Machine-learning estimates, not calculations

formula  space group  system  functional  result
hafnon, HfSiO4  -  O-site Se with an adjacent O vacancy [0]  ML-r2SCAN  hopping barrier for long-range diffusion 4.1 eV
Y2O3  -  interstitial N atom with charge +3, bixbyite  ML-r2SCAN  migration barrier 0.9 eV
AlAs  F-43m  Al-site Zr with an adjacent Al vacancy [-2], zinc-blende  ML-predicted r2SCAN  activation energy for migration 1.96 eV
In0.5Ga0.5As, with In and Ga in alternate (001) planes (the real alloy is mostly random)  -  H interstitial carrying total charge -1  ML-predicted HSE06  activation energy for migration 0.75 eV
zinc-blende ZnSe  -  +1 state of F(Se) diffusing via V(Se)  surrogate r2SCAN  migration energy 2.24 eV
θ-Al2O3  -  Mn interstitial in charge state +3  ML-predicted r2SCAN  long-range migration barrier 0.9 eV
Ge  -  -1 state of Te substituting Ge and migrating via a Ge vacancy, diamond-cubic  ML-r2SCAN  long-range migration barrier 1.15 eV
BeO  -  Se substituting O and migrating via a O vacancy, q = 0, wurtzite  ML-estimated r2SCAN  migration energy 5.39 eV
SiC  P63mc  titanium migration by the vacancy mechanism, 4H, on C's site, paired with a vacancy of C, charge -1  ML-estimated r2SCAN  rate-limiting migration barrier 4.55 eV
ZnO  -  Si interstitial in the 0 charge state, wurtzite  ML-r2SCAN  migration barrier 0.95 eV
C54 TiSi2  -  P_Ti bound to a nearest-neighbour Ti vacancy  ML-r2SCAN  energy barrier for diffusion (excluding formation) 3.72 eV
YF3  Pnma  S migration by the interstitial mechanism, orthorhombic, charge +2  ML-predicted r2SCAN  migration barrier 1.17 eV
rutile titanium dioxide  P42/mnm  interstitial vanadium diffusion, q=+3  estimated DFT-HSE06  migration barrier 1.02 eV
Y3Al5O12  Ia-3d  vacancy-mediated S_O (V_O partner) carrying total charge 0, garnet  ML-HSE06  energy barrier for diffusion (excluding formation) 3.55 eV
zinc-blende InP  -  interstitial vanadium diffusion, 4+ charge state  estimated HSE  migration barrier 1.98 eV
TaN  P-6m2  Te on Ta moving with a neighbouring V_Ta, WC-type  surrogate r2SCAN  rate-limiting migration barrier 3.72 eV
GaSb  F-43m  Be in interstitial configuration carrying total charge +2, zinc-blende  ML-predicted r2SCAN  kinetic barrier to long-range diffusion 0.51 eV
HfO2  Pca21  +3 state of interstitial P, polar orthorhombic  surrogate r2SCAN  migration energy 1.41 eV
YOF  R-3m  Na migration by the interstitial mechanism, rhombohedral, charge +1  ML-estimated r2SCAN  migration barrier 1.89 eV
diamond  -  Cd_C + V_C complex [+2]  ML-estimated r2SCAN  migration barrier 8.55 eV
Rh  Fm-3m  vacancy-mediated H_Rh (V_Rh partner), fcc  estimated r2SCAN  diffusion barrier 0.8 eV
CdTe  -  +1 state of mobile interstitial Sb, zinc-blende  ML-estimated r2SCAN  migration barrier 0.62 eV
zinc-blende ZnTe  -  Zr interstitial in the 0 charge state  ML-estimated r2SCAN  migration energy 1.36 eV
ZnS  F-43m  migration of interstitial Li, zinc-blende, charge +1  ML-estimated r2SCAN  migration barrier 0.62 eV
ZrSiO4  I41/amd  S_O + V_O complex carrying total charge +2, zircon-type  ML-estimated HSE06  diffusion barrier 2.37 eV
SnO2  P42/mnm  Fe_i with charge +3, rutile  ML-r2SCAN  migration energy 0.61 eV
BAs  -  +1 state of the interstitial Cr atom, zinc-blende  estimated r2SCAN  kinetic barrier to long-range diffusion 1.91 eV
In2O3  -  Co on interstitial sites in charge state 0, bixbyite  surrogate r2SCAN  energy barrier for diffusion (excluding formation) 0.73 eV
Nb  -  vacancy-mediated Ga_Nb (V_Nb partner), bcc  ML-r2SCAN  kinetic barrier to long-range diffusion 0.99 eV
WS2  -  diffusing Y interstitials in charge state +3, bulk 2H  surrogate r2SCAN  migration enthalpy 1.44 eV
rock-salt TiN  -  Si_N + V_N complex  estimated r2SCAN  migration barrier 3.79 eV
GeO2  P3121  Mn_int in the +1 charge state, α-quartz  ML-estimated r2SCAN  migration barrier 0.3 eV